Properties predicted by machine learning for known or invented materials (not simulated directly)

Sc$_2$CuRh$_5$B$_2$ (P2$_1$, monoclinic) was studied in ML-r²SCAN, where its unscreened Drude plasma frequency ħω_p equals 3.14 eV.
Mg2ZrZn4 (Immm) was studied in ML-r²SCAN, where its unscreened Drude plasma frequency ħω_p equals 4.82 eV.
Within ML-r²SCAN, MgBaZn$_2$ (P4/mmm, tetragonal) is found to have an unscreened Drude plasma frequency ħω_p of 5.22 eV.
SrY6S8 (Fm-3m) was studied in ML-r2SCAN+rVV10, where its unscreened Drude plasma frequency ħω_p equals 4.44 eV.
Within ML-r²SCAN, Pd4CuGeAs (P4/mmm) is found to have an unscreened Drude plasma frequency ħω_p of 5.49 eV.
Sc$_2$CoCuAl$_4$ (Amm2, orthorhombic) was studied in ML-r²SCAN, where its unscreened Drude plasma frequency ħω_p equals 3.49 eV.
Within ML-r²SCAN, ScHf$_4$N$_5$ (I4/m, tetragonal) is found to have an unscreened Drude plasma frequency ħω_p of 7.79 eV.
V$_{12}$GaGe$_3$ (Pmmm, orthorhombic) was studied in ML-r²SCAN, where its unscreened Drude plasma frequency ħω_p equals 2.52 eV.